Estimated by a model fitted to DFT

We ran surrogate HSE06 on Si migration by the interstitial mechanism in ZnSe (F-43m) (zinc-blende, charge +1) and found that its migration barrier is 0.69 eV. We ran estimated HSE06 on Ni_i migration in wurtzite AlN (P63mc) (charge state +1) and found that its migration barrier is 1.05 eV. We ran ML-HSE06 on S_i migration in zircon-type HfSiO4 (I41/amd) (charge state 0) and found that its migration barrier is 0.45 eV. We ran estimated HSE06 on Al_i migration in ordered crystalline InGaZnO4 (P2/m) (charge state +1) and found that its migration barrier is 1.23 eV. When Al_i migration in monoclinic ZrO2 (P21/c) (charge state +3) is calculated with ML-predicted HSE06, the migration barrier is 2.22 eV. When vacancy-mediated Mn diffusion on the Ti sublattice in rutile TiO2 (P42/mnm) (charge state -1) is calculated with estimated r2SCAN, the migration barrier is 2.06 eV. We ran estimated r2SCAN on Ti_i migration in ordered zinc-blende InGaAs2 (P-4m2) (charge state +4) and found that its migration barrier is 1.49 eV. When Zr_i migration in bulk 2H-WSe2 (P63/mmc) (charge state +2) is calculated with surrogate r2SCAN, the migration barrier is 1.72 eV. We ran ML-estimated HSE06 on S_i migration in fluorite-type CaF2 (Fm-3m) (charge state -2) and found that its migration barrier is 0.98 eV. We ran ML-estimated HSE06 on P_i migration in bulk 2H-MoS2 (P63/mmc) (charge state +1) and found that its migration barrier is 0.87 eV. We ran ML-predicted r2SCAN on Si_i migration in polar orthorhombic HfO2 (Pca21) (charge state -2) and found that its migration barrier is 0.98 eV. When C migration by the interstitial mechanism in SnO2 (P42/mnm) (rutile, charge 0) is calculated with ML-r2SCAN, the migration barrier is 1.51 eV. We ran ML-estimated r2SCAN on Cr_i migration in ordered ferroelectric HfZrO4 (Pc) (charge state +6) and found that its migration barrier is 2.34 eV. We ran estimated r2SCAN on F migration by the vacancy mechanism in Si (Fd-3m) (diamond-cubic, on Si's site, paired with a vacancy of Si, charge +1) and found that its migration barrier is 2.19 eV. When Mg_i migration in zinc-blende ZnTe (F-43m) (charge state +2) is calculated with estimated r2SCAN, the migration barrier is 0.78 eV. We ran ML-predicted r2SCAN on Se_i migration in orthorhombic Si2N2O (Cmc21) (charge state +2) and found that its migration barrier is 0.87 eV. When Pd migration by the interstitial mechanism in WS2 (P63/mmc) (bulk 2H, charge 0) is calculated with surrogate HSE06, the migration barrier is 0.89 eV. When Ta migration by the interstitial mechanism in Al2O3 (C2/m) (θ-phase, charge 0) is calculated with ML-estimated r2SCAN, the migration barrier is 0.7 eV. We ran ML-predicted r2SCAN on S_i migration in tetragonal SnO (P4/nmm) (charge state +2) and found that its migration barrier is 1.09 eV. We ran ML-r2SCAN on Pd migration by the interstitial mechanism in La2O3 (P-3m1) (hexagonal, charge +3) and found that its migration barrier is 1.49 eV. When Se migration by the interstitial mechanism in CdTe (F-43m) (zinc-blende, charge 0) is calculated with ML-estimated HSE06, the migration barrier is 0.68 eV. We ran ML-estimated HSE06 on C migration by the vacancy mechanism in In2O3 (Ia-3) (bixbyite, on In's site, paired with a vacancy of In, charge -2) and found that its migration barrier is 2.61 eV. When vacancy-mediated N diffusion on the Mo sublattice in bcc Mo (Im-3m) is calculated with surrogate r2SCAN, the migration barrier is 1.49 eV. We ran estimated r2SCAN on Na migration by the vacancy mechanism in BeO (P63mc) (wurtzite, on Be's site, paired with a vacancy of Be, charge -3) and found that its migration barrier is 2.28 eV.